{"compound": "SrSc2Au2Zn2", "space_group": "R-3m", "method": "ML-r2SCAN", "Drude plasma frequency [eV]": 3.31}
{"compound": "Ba3 Ca2 Ir1 O12 Ru1 Sr3", "space_group": "C2/m", "method": "ML-r2SCAN", "K0 [GPa]": 108}